These calculated values have been blurred a little, so none is exact

4H-carborundum, Ga_Si–Ga_Si center; approximate HSE06; Eb (positive = bound) for neutral defects 0.47 eV
alpha-aluminum(III) oxide (R-3c), Hf_Al–C_O center; approximate HSE06 (remark: C_O–Hf_Al(+5) may not be converged; C_O–Hf_Al(+4) may not be converged; the host may rearrange around C_O–Hf_Al(+4); the host may rearrange around C_O–Hf_Al(+5)); (+5/+4) defect level above the top of the valence band 0.72 eV